Rough figures, taken from calculations and perturbed at random.

The approximate r2SCAN result for the E_rel (lowest found at r = 3.64 Å, q = +3, zero at the nearest pair) of F on O's site next to a vacancy of O in cubic Sc2O3 (Ia-3) is -0.09 eV.
Result for an Ag–As defect pair (AgCd–AsTe) in zincblende cadmium(II) telluride, approximate r2SCAN level, E_rel (lowest found at r = 5.44 Å, q = -2, zero at the nearest pair): about -0.38 eV.
For a Ga–N defect pair (GaSi–NSi) in elemental silicon-I, the E_rel (lowest found at r = 5.45 Å, q = 0, zero at the nearest pair) at the approximate r2SCAN level of theory is about 1.3 eV.
The approximate r2SCAN result for the E_rel (lowest found at r = 3.73 Å, q = -1, zero at the nearest pair) of Ba on Hf's site next to F on O's site in monoclinic HfO2 (P21/c) is about 0.85 eV.
What does approximate r2SCAN give for the E_rel (lowest found at r = 4.36 Å, q = -4, zero at the nearest pair) of a C–Sr defect pair (CO–SrHf) in monoclinic hafnium dioxide (P2₁/c)? about -0.92 eV.
